2L-Li₂WS₄ by ML-r2SCAN+rVV10 (remark: this method failed a lab check) → ideal work of separation 0.18 J m⁻²
amorphous Mg43Sr39Si18 oxide by ML-DFT-r2SCAN (remark: a learned potential made the glass) → per-atom formation energy -3.0 eV atom⁻¹
non-crystalline 37.9Al₂O₃–37.2SiO₂–24.8HfO₂ (mol%) by ML-r2SCAN+rVV10 (remark: a learned potential made the glass) → density 4.2 g/cc
non-crystalline 48.1Ta₂O₅–32.6TiO₂–19.3SiO₂ (mol%) by ML-r2SCAN+rVV10 (remark: a learned potential made the glass) → energy of formation ΔEf -3.1 eV atom⁻¹